amorphous SiO$_2$/HfO$_2$ gate stack with 10.9×10¹⁴ cations/cm² in its 50% Ag–50% Nb oxide dipole layer
functional: ML-r2SCAN meta-GGA
remark: a learned potential made the glass; this method failed a lab check; the HfO2 is largely crystalline
threshold voltage shift: -0.636 V

a-SiO$_2$/a-HfO$_2$ interface with La–Tm oxide interlayer (cation ratio 50:50)
functional: ML-r2SCAN meta-GGA
remark: a learned potential made the glass; this method failed a lab check; the HfO2 is largely crystalline
threshold voltage shift: -0.456 V

a-SiO$_2$/tellurium oxide/a-HfO$_2$ heterostructure with an interlayer cation sheet density of 10.9×10¹⁴ cm⁻²
functional: ML-r2SCAN meta-GGA
remark: a learned potential made the glass; this method failed a lab check; the HfO2 is largely crystalline
threshold voltage shift: -0.913 V

a-SiO$_2$/a-HfO$_2$ interface with Ge–Eu oxide interlayer (cation ratio 50:50)
functional: ML-r2SCAN meta-GGA
remark: a learned potential made the glass; this method failed a lab check; the HfO2 is largely crystalline
threshold voltage shift: -0.262 V

a-SiO$_2$/a-HfO$_2$ interface with Eu–Gd oxide interlayer (cation ratio 50:50)
functional: ML-r2SCAN meta-GGA
remark: a learned potential made the glass; this method failed a lab check; the HfO2 is largely crystalline
threshold voltage shift: -0.451 V

a-SiO$_2$/a-HfO$_2$ interface with Gd–Li oxide interlayer (cation ratio 75:25)
functional: ML-r2SCAN meta-GGA
remark: a learned potential made the glass; this method failed a lab check; the HfO2 is largely crystalline
threshold voltage shift: -0.616 V

a-SiO$_2$/a-HfO$_2$ interface with P–B oxide interlayer (cation ratio 75:25)
functional: ML-r2SCAN meta-GGA
remark: a learned potential made the glass; this method failed a lab check; the HfO2 is largely crystalline
threshold voltage shift: -0.428 V

a-SiO$_2$/a-HfO$_2$ interface with Ho–Sc oxide interlayer (cation ratio 75:25)
functional: ML-r2SCAN meta-GGA
remark: a learned potential made the glass; this method failed a lab check; the HfO2 is largely crystalline
threshold voltage shift: -0.303 V

a-SiO$_2$/a-HfO$_2$ interface with Ac–Gd oxide interlayer (cation ratio 75:25)
functional: ML-r2SCAN meta-GGA
remark: a learned potential made the glass; this method failed a lab check; the HfO2 is largely crystalline
threshold voltage shift: -0.579 V

amorphous SiO2/HfO2 with an oxide layer of 50% Tm and 50% Sr
functional: ML-r2SCAN meta-GGA
remark: a learned potential made the glass; this method failed a lab check; the HfO2 is largely crystalline
threshold voltage shift: -0.763 V

a-SiO$_2$/a-HfO$_2$ interface with Ce–Sr oxide interlayer (cation ratio 75:25)
functional: ML-r2SCAN meta-GGA
remark: a learned potential made the glass; this method failed a lab check; the HfO2 is largely crystalline
threshold voltage shift: -0.592 V

a-SiO$_2$/a-HfO$_2$ interface with Ac–Nd oxide interlayer (cation ratio 50:50)
functional: ML-r2SCAN meta-GGA
remark: a learned potential made the glass; this method failed a lab check; the HfO2 is largely crystalline
threshold voltage shift: -0.600 V

a-SiO$_2$/a-HfO$_2$ interface with B–Ta oxide interlayer (cation ratio 50:50)
functional: ML-r2SCAN meta-GGA
remark: a learned potential made the glass; this method failed a lab check; the HfO2 is largely crystalline
threshold voltage shift: -0.218 V

a-SiO$_2$/a-HfO$_2$ interface with Gd–Y oxide interlayer (cation ratio 75:25)
functional: ML-r2SCAN meta-GGA
remark: a learned potential made the glass; this method failed a lab check; the HfO2 is largely crystalline
threshold voltage shift: -0.439 V

a-SiO$_2$/a-HfO$_2$ interface with Be–Sr oxide interlayer (cation ratio 75:25)
functional: ML-r2SCAN meta-GGA
remark: a learned potential made the glass; this method failed a lab check; the HfO2 is largely crystalline
threshold voltage shift: -0.315 V

a-SiO$_2$/a-HfO$_2$ interface with Ga–Tc oxide interlayer (cation ratio 75:25)
functional: ML-r2SCAN meta-GGA
remark: a learned potential made the glass; this method failed a lab check; the HfO2 is largely crystalline
threshold voltage shift: 0.019 V

a-SiO$_2$/a-HfO$_2$ interface with Ac–Zr oxide interlayer (cation ratio 75:25)
functional: ML-r2SCAN meta-GGA
remark: a learned potential made the glass; this method failed a lab check; the HfO2 is largely crystalline
threshold voltage shift: -0.507 V

amorphous SiO2/HfO2 with an oxide layer of 50% Eu and 50% Sc, at 3.6×10¹⁴ cations/cm²
functional: ML-r2SCAN meta-GGA
remark: a learned potential made the glass; this method failed a lab check; the HfO2 is largely crystalline
threshold voltage shift: -0.275 V

amorphous SiO2/HfO2 with an oxide layer of 75% Ho and 25% W
functional: ML-r2SCAN meta-GGA
remark: a learned potential made the glass; this method failed a lab check; the HfO2 is largely crystalline
threshold voltage shift: -0.231 V

a-SiO$_2$/a-HfO$_2$ interface with In–Lu oxide interlayer (cation ratio 50:50)
functional: ML-r2SCAN meta-GGA
remark: a learned potential made the glass; this method failed a lab check; the HfO2 is largely crystalline
threshold voltage shift: -0.171 V

a-SiO$_2$/a-HfO$_2$ interface with Mo–La oxide interlayer (cation ratio 50:50)
functional: ML-r2SCAN meta-GGA
remark: a learned potential made the glass; this method failed a lab check; the HfO2 is largely crystalline
threshold voltage shift: -0.439 V

a-SiO$_2$/a-HfO$_2$ interface with Ti–Sc oxide interlayer (cation ratio 75:25)
functional: ML-r2SCAN meta-GGA
remark: a learned potential made the glass; this method failed a lab check; the HfO2 is largely crystalline
threshold voltage shift: -0.066 V

amorphous SiO2/HfO2 with an oxide layer of 50% La and 50% Na
functional: ML-r2SCAN meta-GGA
remark: a learned potential made the glass; this method failed a lab check; the HfO2 is largely crystalline
threshold voltage shift: -1.200 V

a-SiO$_2$/a-HfO$_2$ interface with Lu–Eu oxide interlayer (cation ratio 75:25)
functional: ML-r2SCAN meta-GGA
remark: a learned potential made the glass; this method failed a lab check; the HfO2 is largely crystalline
threshold voltage shift: -0.302 V